Predictions of a model fitted to DFT for real and hypothetical materials (not first-principles results)

* TiCuTe2 (Pbcn): ML-r²SCAN calculated density 6.5 g cm⁻³
* GaInCs2S5 (Cmc2_1): ML-r2SCAN + SOC r2SCAN band gap with spin-orbit coupling 2.3 eV
* Ir2Sr3Ge4 (C2/m): ML-r²SCAN interconnect figure of merit ρλ 25 ×10⁻¹⁶ Ω m²
* Ag5YBa2Se6 (C2/m): ML-r²SCAN net magnetic moment μ 0.00 μB per atom
* LaB6 (111) [Pm-3m] on RbHoO2 (0001) [R-3m], lattice match 2: ML-r2SCAN+rVV10 shortest interfacial contact distance 3.5 Å
* BaSnP2Se8 (P-3): ML-r2SCAN+rVV10 Pugh ratio (K/G) 1.5
* AlNiMn2 (Fm-3m): ML-r²SCAN Pugh ratio (K/G) 2.0
* Zn4Au3MgSr2 (P-4m2): ML-r²SCAN rms Fermi velocity ⟨v_F²⟩^(1/2) 6.8 ×10⁵ m/s
* Y4Th4In2Co5Ni5 (Immm): ML-r²SCAN ε2^inter(1.5 eV) 29
* TiNiCa2Te6 (P2_1/m): ML-r²SCAN energy change from FM to the most stable non-FM ordering -4 meV per magnetic atom
* Au8GeAs15 (P1): ML-r²SCAN elastic modulus (E) 65 GPa
* SbO2H (P6_3/m): ML-r²SCAN vibrational free energy F_vib at T = 298 K 89 meV/atom